Cs3VTe3S (space group Pnma, no. 62) by ML-r²SCAN and r²SCAN+rVV10 → static dielectric constant 7.6
Sr7CaCr8O32 (space group P1, no. 1) by ML-r2SCAN → static dielectric constant 9.3